Every entry in this file is a machine-learned estimate of what the listed functional would return, not a calculated or measured result. Some random noise has been added.

When the Sb–P complex (SbN–PN) in h-boron nitride is treated with surrogate hybrid DFT (HSE06), the binding energy (positive if they attract) (between neutral defects) is 0.7 eV.
The binding energy (drop in energy from two distant neutral defects to one neutral pair) that surrogate hybrid DFT (HSE06) assigns to the nearest-neighbour configuration of the F_S substitutional defect and an extra Zr atom on the monolayer in monolayer MoS2 is 3.5 eV.
If surrogate hybrid DFT (HSE06) is used for a vacancy of O next to interstitial Mn in InGaZnO4 (P2/m, an ordered alloy), the resulting binding energy for neutral pair from neutral constituents (positive if bound) is about 1.1 eV.
The value we adopt for the surrogate hybrid DFT (HSE06) binding energy (positive if they attract) (between neutral defects) of O on Te's site next to interstitial Cr in ZnTe (F-43m) is 1.5 eV.
The surrogate hybrid DFT (HSE06) number for the pairing energy for neutral pair from neutral constituents (energy released on pairing) of a complex of Ba replacing W and Li replacing W (Ba(W)–Li(W)) in 2H-WSe2 is about 0.93 eV.
Surrogate hybrid DFT (HSE06) puts the association energy (neutral pair from neutral constituents, isolated defects minus complex) for the Br–Ru complex (Br_O–Ruᵢ) in m-HfO₂ at -0.06 eV.
For a system consisting of O in an interstitial position next to Pd in an interstitial position in cubic diamond (C), the surrogate hybrid DFT (HSE06) E_b (neutral pair from neutral constituents, energy released on pairing) is 2.9 eV.
The surrogate hybrid DFT (HSE06) value of the binding energy (positive if they attract) (between neutral defects) for a pair made of an interstitial Pt atom and an interstitial Pt atom (Pt<sub>i</sub>–Pt<sub>i</sub>) in cubic zinc telluride is 1.0 eV.
What does surrogate hybrid DFT (HSE06) give for the pair binding energy of Re occupying one Mo site and the Sb_S substitutional defect in adjacent positions in the monolayer MoS2 lattice (remark: all defects neutral)? 0.8 eV.
Evaluating the pair binding energy (neutral pair from neutral constituents, > 0 is attractive) for a P–Bi defect pair (P_Zr–Bi_O) in monoclinic ZrO2 with surrogate hybrid DFT (HSE06) gives 4.5 eV.
The surrogate hybrid DFT (HSE06) number for the Eb (isolated defects minus complex) for neutral pair from neutral constituents of the Au(i)-O(i) associate in wurtzite gallium nitride is 1.3 eV.
